Approximate values: calculated results with some random noise added.

Turning to Bi_As or Bi_P at the In<sub>0.5</sub>Al<sub>0.5</sub>As/InP(001) interface (1.43×10¹⁴/cm²), the approximate HSE06 hybrid DFT segregation energy E<sub>seg</sub> from the InP interior amounts to 0.02 eV.
For Hf migration by the interstitial mechanism in BN (F-43m, zinc-blende, charge +2), the migration barrier in all three dimensions expected from approximate r2SCAN meta-GGA is 3.69 eV.
Our approximate r²SCAN+rVV10 with HSE06 band edges estimate of the φ<sub>Bn</sub> for Fm-3m Co2FeSi(110) on Fd-3m CoAl2O4(110) (remark: this method failed a lab check: a barrier's change between two metals on one substrate) is 2.83 eV.
Applied to the junction between Ge and Mg<sub>0.6875</sub>Hg<sub>0.3125</sub>S (substrate: Ge(110)) (remark: this method failed a lab check: barrier for electrons), approximate HSE06 with spin–orbit coupling gives the barrier height for electrons going from Ge to Hg<sub>0.3125</sub>Mg<sub>0.6875</sub>S as -0.11 eV.
